Neural-network predictions for possibly hypothetical materials

| compound | space group | case | functional | remark | result |
|---|---|---|---|---|---|
| BiGaO2S | P4mm | - | ML-r2SCAN meta-GGA | - | electronic permittivity 6.39 |
| Hf3Y on amorphous SiO2 | - | - | ML-r2SCAN meta-GGA | a learned potential made the glass | unrelaxed work of separation 3.16 J/m² |
| Ga0.0625In0.9375P/Al0.5Ga0.5As0.25Sb0.75 heterojunction (substrate: GaSb(110)) | - | - | ML-HSE06+SOC | this method failed a lab check | hole barrier from the first layer into the second -0.57 eV |
| Pt with Sr in solid solution (850 K) | - | - | ML-r2SCAN meta-GGA | - | free energy of segregation to grain boundaries -1.45 eV |
| TaWNi6 | P4/mmm | (001) surface | ML-r2SCAN meta-GGA | - | surface energy 2.57 J/m² |
| Ba2P2TeO9 | P-1 | Pt on O's site | ML-HSE06 hybrid DFT | further charges may be stable | transition level above valence band (+1/0) 2.34 eV |
| LiBiWO6 | Cmc21 | - | ML-r2SCAN meta-GGA | - | electronic permittivity 5.57 |
| Rb3Na3U2Sn4S12 | P21/c | - | ML-HSE06+D3 | - | predicted band gap 1.89 eV |
| In2MgSb(1 1 0) surface | P4mm | - | ML-r2SCAN meta-GGA | - | surface energy 0.36 J/m² |
| La3In2(3 0 1) surface | P4/mbm | - | ML-r2SCAN+rVV10 | - | work function 3.23 eV |
| Pt2Se3(11-26) surface | R-3c | - | ML-r2SCAN meta-GGA | - | surface energy 0.53 J/m² |
| BaGe4O8 | P4/mmm | - | ML-r2SCAN+U | - | predicted band gap 2.70 eV |